Note: every value here is a machine-learned estimate of the named method's result; none was calculated or measured. Some random noise has been added.

The surrogate r2SCAN number for the solute segregation energy (energy with the dopant at its preferred interface site less that with it in the semiconductor) of the Cr interstitial at the interface of TiPdGe (relaxed from COD 8102974) on SiGe(001) (remark: an idealized interface) is -2.1 eV.
Here the interfacial dopant segregation energy for substitutional S on the Si site located at the Si(001)/V3Ge boundary (remark: an idealized interface) is given by surrogate r2SCAN as about -1.8 eV.
For O at an interstitial site at the SiGe(001) face beneath a layer of Y (remark: an idealized interface), the bulk-to-interface segregation energy at the surrogate r2SCAN level of theory is -3.5 eV.
The surrogate r2SCAN functional places the solute segregation energy (energy with the dopant at its preferred interface site less that with it in the semiconductor) for In on a host lattice site at the buried interface of YSn3-covered Ge(001) (remark: an idealized interface) at about -1.4 eV.
With the surrogate r2SCAN functional, the interface segregation energy (referenced to the dopant inside the semiconductor, negative if the best interface site attracts it) for an interstitial Cr atom placed at the Cd-on-Si(111) interface (remark: an idealized interface) works out to -0.59 eV.
Method: surrogate r2SCAN; property: segregation energy (final minus initial energy as the dopant leaves the semiconductor interior for the best interface site); structure: the LaZn4/Si(001) heterointerface hosting Te on a host lattice site (remark: an idealized interface); value: -2.9 eV.
